crystal & theory & remark & work of separation [J/m²] \\
\hline
KF(100) (Fm3̄m)/TaON(100) (P2₁/c) & ML-r2SCAN+rVV10 & this method failed a lab check & 0.5 \\
P63/mcm Ti5Si3(10-11) on P63/mmc BaNiO3(11-20) & ML-r2SCAN+rVV10 & this method failed a lab check & 5.2 \\
NaI(110) (Fm3̄m)/BeO(0001)A (P6₃mc) & ML-r2SCAN+rVV10 & this method failed a lab check & 0.7 \\
ZnTe(100) (F4̄3m)/SnTe(100) (Fm3̄m) & ML-r2SCAN+rVV10 & this method failed a lab check & 0.6 \\
ThOTe(001) (P4/nmm)/Zr₅Si₃(101̄0) (P6₃/mcm), coincidence cell 2 & ML-r2SCAN+rVV10 & this method failed a lab check & 1.6 \\
CdS(110) (F4̄3m)/KNiF₃(100) (Pm3̄m) & ML-r2SCAN+rVV10 & this method failed a lab check & 0.6 \\
CaAgP(101̄0) (P6̄2m)/MgAl₂O₄(100) (Fd3̄m) & ML-r2SCAN+rVV10 & this method failed a lab check & 2.1 \\
Pt₆Si₅(001) (P2₁/m)/CaTiO₃(001) (Pnma) & ML-r2SCAN+rVV10 & this method failed a lab check & 1.7 \\
I4/mmm In(101) on Pnma CaTiO3(010) & ML-r2SCAN+rVV10 & this method failed a lab check & 0.6 \\
MgB₂(101̄0) (P6/mmm)/BaHBr(001) (P4/nmm) & ML-r2SCAN+rVV10 & this method failed a lab check & 0.5 \\
YGa₂(0001) (P6/mmm)/AlGaAs₂(100) (P4̄m2) [zincblende (110)] & ML-r2SCAN+rVV10 & this method failed a lab check & 2.1 \\
TaSb₂(001) (C2/m)/Na₃P(0001) (P6₃/mmc) & ML-r2SCAN+rVV10 & this method failed a lab check & 1.1 \\
Ti₅Si₃(101̄0) (P6₃/mcm)/LaAlO₃(0001) (R3̄c) & ML-r2SCAN+rVV10 & this method failed a lab check & 2.2 \\
Sr₃BiN(100) (Pm3̄m)/Co₂MnGe(100) (Fm3̄m) & ML-r2SCAN+rVV10 & this method failed a lab check & 2.0 \\
Ag(100) (Fm3̄m)/ScPdSb(110) (F4̄3m) & ML-r2SCAN+rVV10 & this method failed a lab check & 1.8 \\
MgGeN₂(010) (Pna2₁)/BaO₂(001) (I4/mmm) & ML-r2SCAN+rVV10 & this method failed a lab check & 0.9 \\
Fd-3m Si(110) on Pm-3m KHgF3(100), fit 4 & ML-r2SCAN+rVV10 & this method failed a lab check & 3.2 \\
KBr(110) (Fm3̄m)/SiO₂(101) (I4̄2d) & ML-r2SCAN+rVV10 & this method failed a lab check & 1.2 \\
Cu₃Sn(001) (Pmmn)/Ca₂SiO₄(100) (Pnma) & ML-r2SCAN+rVV10 & this method failed a lab check & 0.8 \\
In(001) (I4/mmm)/Ca₄Sb₂O(001) (I4/mmm) & ML-r2SCAN+rVV10 & this method failed a lab check & 0.7 \\
Cs₂HgO₂(001) (I4/mmm)/LaRhO₃(100) (Pnma), coincidence cell 3 & ML-r2SCAN+rVV10 & this method failed a lab check & 0.5 \\
SrMg₂Sb₂(101̄1) (P3̄m1)/CdSe(101̄0) (P6₃mc) & ML-r2SCAN+rVV10 & this method failed a lab check & 0.6 \\
Na(110) (Im3̄m)/Ta₆S(001) (C2/c) & ML-r2SCAN+rVV10 & this method failed a lab check & 1.4 \\
CoGe(001) (C2/m)/La₂O₂S(0001) (P3̄m1) & ML-r2SCAN+rVV10 & this method failed a lab check & 1.6 \\
Nb₅Si₃(110) (I4/mcm)/HfS₂(0001) (P3̄m1) & ML-r2SCAN+rVV10 & this method failed a lab check & 1.8 \\
BaHCl(001) (P4/nmm)/HoAuSn(110) (F4̄3m) & ML-r2SCAN+rVV10 & this method failed a lab check & 0.6 \\
Fe(110) (Im3̄m)/SeO₂(100) (P4₂/mbc) & ML-r2SCAN+rVV10 & this method failed a lab check & 2.9 \\
Fm-3m LiF(100) on I-43m Pd16S7(110) & ML-r2SCAN+rVV10 & this method failed a lab check & 0.5 \\
Nb₃Te₄(101̄0) (P6₃/m)/BaPbO₃(001) (Imma) & ML-r2SCAN+rVV10 & this method failed a lab check & 2.6 \\
P-3m1 La2O2S(0001) on P63/mmc Fe2O2S(0001), fit 2 & ML-r2SCAN+rVV10 & this method failed a lab check & 1.1 \\
Ti₃SiC₂(0001) (P6₃/mmc)/Ag(100) (Fm3̄m), coincidence cell 3 & ML-r2SCAN+rVV10 & this method failed a lab check & 3.3 \\
NaBiO₃(0001) (R3̄)/MgAl₂C₂(101̄1) (P3̄m1) & ML-r2SCAN+rVV10 & this method failed a lab check & 2.3 \\